Surrogate-model predictions

estimated r2SCAN+rVV10 run on Sc(0001) coating on fluorite-type BaF₂(111) (remark: this method failed a lab check: a work of adhesion's change between two substrates) finished: work of separation = 0.93 J/m²
estimated r2SCAN+rVV10 run on orthorhombic Sn₂S₃(001) covered by tetragonal CoGa₃(111) (remark: this method failed a lab check: work of separation) finished: work of separation = 0.63 J/m²
estimated r2SCAN+rVV10 run on orthorhombic Hf₃AlN(010) covered by B2 LiTl(100) finished: work of separation = 2.74 J/m²
estimated r2SCAN+rVV10 run on rhombohedral YOF(0001) covered by orthorhombic CaAg(001) (remark: this method failed a lab check: work of separation) finished: work of separation = 0.62 J/m²
estimated r2SCAN+rVV10 run on trigonal CaMg₂As₂(0001) covered by tetragonal BiOF(001) finished: work of separation = 0.94 J/m²
estimated r2SCAN+rVV10 run on P4/mmm TaRu(101) on Pbam Ru5Si3(010) finished: work of separation = 4.71 J/m²
estimated r2SCAN+rVV10 run on cubic Cu₃Au(111) covered by cubic ZrMo₂(111) finished: work of separation = 3.89 J/m²
estimated r2SCAN+rVV10 run on Pbcn V2C(010) on Pbcn Mo2C(010) finished: work of separation = 7.38 J/m²
estimated r2SCAN+rVV10 run on CuAu(101) coating on B-terminated rhombohedral MoB2-type MoB₂(0001) (remark: this method has passed no lab check, and failed one on pairs that react) finished: work of separation = 2.59 J/m²
estimated r2SCAN+rVV10 run on P21/c Co2Al9(001) on Cmcm NiB(010) finished: work of separation = 3.18 J/m²
estimated r2SCAN+rVV10 run on tetragonal CoPt(001) covered by orthorhombic IrSi(101) finished: work of separation = 4.11 J/m²
estimated r2SCAN+rVV10 run on rhombohedral RbTbSe₂(0001) covered by B2 PrHg(110) (remark: this method failed a lab check: work of separation) finished: work of separation = 0.38 J/m²
estimated r2SCAN+rVV10 run on P6/mmm VB2(10-11) on Fd-3m MgAl2O4(110) (remark: this method failed a lab check: work of separation) finished: work of separation = 1.19 J/m²
estimated r2SCAN+rVV10 run on trigonal Sc₂C(101̄0) covered by MgCu2-type YPt₂(100) finished: work of separation = 3.39 J/m²
estimated r2SCAN+rVV10 run on Zr(0001) coating on TiAl-terminated antiperovskite-type Ti₃AlN(001) (remark: this method has passed no lab check, and failed one on pairs that react) finished: work of separation = 3.48 J/m²
estimated r2SCAN+rVV10 run on orthorhombic Ag₃Sn(100) covered by cementite-type Cr₃C(010) finished: work of separation = 3.38 J/m²
estimated r2SCAN+rVV10 run on P-6m2 NbN(10-10) on Fm-3m LaN(100) (remark: this method failed a lab check: work of separation) finished: work of separation = 1.45 J/m²
estimated r2SCAN+rVV10 run on C2/c Pd5B2(100) on P4/mbm Hf3Si2(110) finished: work of separation = 4.19 J/m²
estimated r2SCAN+rVV10 run on rhombohedral RbTbSe₂(112̄0) covered by hexagonal TaB₂(101̄1) (remark: this method failed a lab check: work of separation) finished: work of separation = 0.86 J/m²
estimated r2SCAN+rVV10 run on rhombohedral Ba₂PCl(0001) covered by tetragonal Pt₂Si(100) (remark: this method failed a lab check: work of separation) finished: work of separation = 0.65 J/m²
estimated r2SCAN+rVV10 run on Ni(001) on SnO(001) (litharge structure) (remark: this method failed a lab check: a work of adhesion's change between two substrates) finished: work of separation = 2.07 J/m²
estimated r2SCAN+rVV10 run on antifluorite Ir₂P(110) covered by full-Heusler Co₂MnAl(110) finished: work of separation = 4.6 J/m²
estimated r2SCAN+rVV10 run on Pnnm Pd2B(101) on P63/mmc K3As(10-10) (remark: this method failed a lab check: work of separation) finished: work of separation = 1.2 J/m²
estimated r2SCAN+rVV10 run on cubic AlP(110) covered by face-centered cubic Pt(100) (remark: this method failed a lab check: work of separation) finished: work of separation = 4 J/m²
estimated r2SCAN+rVV10 run on CsCl-type TiTc(100) covered by tetragonal WB(112) finished: work of separation = 5.88 J/m²
estimated r2SCAN+rVV10 run on tetragonal Rb₂CaH₄(001) covered by hexagonal LiO(101̄2) finished: work of separation = 0.68 J/m²
estimated r2SCAN+rVV10 run on hexagonal PdTe(0001) covered by CsCl-type VTc(111) finished: work of separation = 4.22 J/m²
estimated r2SCAN+rVV10 run on tetragonal Zr₃Te(110) covered by orthorhombic Ir₂Si(100) finished: work of separation = 5.86 J/m²
estimated r2SCAN+rVV10 run on antifluorite Ir₂P(110) covered by orthorhombic Ni₂Si(100) finished: work of separation = 3.57 J/m²
estimated r2SCAN+rVV10 run on cubic K₂Se(110) covered by cubic MgPd(110) (remark: this method failed a lab check: work of separation) finished: work of separation = 0.74 J/m²
estimated r2SCAN+rVV10 run on Fd-3m NdMg2(100) on Pnma TiB(001) finished: work of separation = 3.52 J/m²
estimated r2SCAN+rVV10 run on body-centered cubic Mo(111) covered by rhombohedral Bi₄Se₃(0001) finished: work of separation = 2.15 J/m²